Estimates, from a fitted model

Columns: ML-estimated E_g [electronvolts]; ML-estimated volume per atom [Å³]; ML-estimated coefficient of linear thermal expansion [10⁻⁶/K]; ML-estimated Debye temperature Θ_D [kelvins]
Li<sub>2</sub>In<sub>2</sub>WS<sub>6</sub> (space group Cc) 2.32 21.8 11.5 233
SrPHO4 7.60 12.10 16.5 428
Cd<sub>0.2</sub>Al<sub>0.8</sub>P<sub>0.57</sub>O<sub>0.43</sub> 2.12 17.03 6.3 423
Rb<sub>2</sub>Ta<sub>0.08</sub>W<sub>0.92</sub>I<sub>4</sub>O<sub>2</sub> 1.64 33.9 32.6 108
Rb<sub>2</sub>PdSe<sub>10</sub> 1.47 29.0 27.7 157
Y2(WSe4)3 1.24 27.0 13.1 169
CdPt<sub>2</sub>Se<sub>3</sub> 0.86 21.3 8.6 192
CaAgPO4 4.44 12.89 12.5 404
Cs<sub>10</sub>Zn<sub>4</sub>Ge<sub>4</sub>Se<sub>17</sub> 2.40 34.5 25.8 145
WFeO<sub>3</sub> 1.08 10.86 7.7 401
GaAs0.9Bi0.1 0.82 23.4 6.1 311
Si<sub>0.006</sub>Ga<sub>0.994</sub>As 1.43 22.6 6.0 343
Cs<sub>3</sub>Nb<sub>3</sub>B<sub>2</sub>O<sub>12</sub> 3.67 14.57 9.0 378
Cu0.22Bi2Se1.5S1.5 0.62 26.7 14.3 170
Mo<sub>0.79</sub>Zr<sub>0.21</sub>S<sub>2</sub> 1.37 18.33 9.0 325
CeSc<sub>0.94</sub>Fe<sub>0.06</sub>O<sub>3</sub> 3.09 13.01 8.9 491
Fe<sub>0.94</sub>Sr<sub>0.06</sub>Se 0.66 20.0 16.5 203
AsEuBiSe<sub>4</sub> 1.02 27.6 15.4 176
ErSI (space group Pmmn) 3.57 32.7 16.3 162
CsFeO<sub>4</sub>Si 3.23 16.90 10.9 331
Sr<sub>3</sub>BAsO<sub>7</sub> 4.70 14.12 12.7 390
CdCr<sub>0.12</sub>Ga<sub>1.88</sub>Se<sub>4</sub> 2.27 25.5 8.8 222
AgInCr<sub>4</sub>Se<sub>8</sub> 0.86 21.8 8.5 223
Al<sub>0.8</sub>Ga<sub>0.2</sub>N 5.32 10.63 4.1 846